Estimates for ideal, clean interfaces

Compound & Theory & Remark & Result \\
\hline
P42/mnm Ti2N(110) on P6/mmm YGa2(0001) & estimated r2SCAN+rVV10 & - & work of interfacial separation 3.39 J/m2 \\
P4/mmm FePt(001) on Pnma ThS2(100) & estimated r2SCAN+rVV10 & this method failed a lab check: work of separation & work of interfacial separation 2.73 J/m2 \\
rhombohedral NaBiO₃(0001)/cubic ZnS(110) stack & estimated r2SCAN+rVV10 & - & work of interfacial separation 0.26 J/m2 \\
Fm-3m PtSn2(110) on P42/mnm MgSb2O6(001) & estimated r2SCAN+rVV10 & this method failed a lab check: work of separation & work of interfacial separation 1.42 J/m2 \\
Pm-3m Fe4N(111) on Pm-3m HoHg(110) & estimated r2SCAN+rVV10 & - & work of interfacial separation 3.1 J/m2 \\
hexagonal TaSi₂(0001)/orthorhombic ScAlN₂(010) [wurtzite (10-10)] stack & estimated r2SCAN+rVV10 & this method failed a lab check: work of separation & work of interfacial separation 2.4 J/m2 \\
cubic NbRh₃(110)/rhombohedral PrAlO₃(101̄4) stack & estimated r2SCAN+rVV10 & this method failed a lab check: work of separation & work of interfacial separation 2.05 J/m2 \\
P21 Te2O5(001) on Cmc21 Mg2PN3(100) & estimated r2SCAN+rVV10 & - & work of interfacial separation 1.13 J/m2 \\
trigonal MgI₂(0001)/orthorhombic Rb₂PtS₂(001) stack & estimated r2SCAN+rVV10 & - & work of interfacial separation 0.25 J/m2 \\
Im-3m V(111) on P21/c TaON(100) & estimated r2SCAN+rVV10 & this method failed a lab check: work of separation & work of interfacial separation 3.03 J/m2 \\
hexagonal Na₃P(101̄0)/orthorhombic SrCaSi(100) stack & estimated r2SCAN+rVV10 & - & work of interfacial separation 1.01 J/m2 \\
I4/mmm In(101) on R-3m KBiS2(11-20) & estimated r2SCAN+rVV10 & this method failed a lab check: work of separation & work of interfacial separation 0.55 J/m2 \\
monoclinic NdPO₄(001)/trigonal BaMg₂Bi₂(101̄1) stack & estimated r2SCAN+rVV10 & - & work of interfacial separation 0.75 J/m2 \\
orthorhombic RuB₂(001)/rhombohedral ZnSnF₆(112̄0) stack & estimated r2SCAN+rVV10 & this method failed a lab check: work of separation & work of interfacial separation 1.44 J/m2 \\
MoN-terminated MoN(112̄0)/TiN(001) interface & estimated r2SCAN+rVV10 & this method has passed no lab check, and failed one on pairs that react & work of separation (WoS) 3.25 J/m2 \\
cubic Ti₃AlC(110)/cubic Ag(110) stack & estimated r2SCAN+rVV10 & - & work of interfacial separation 3.88 J/m2 \\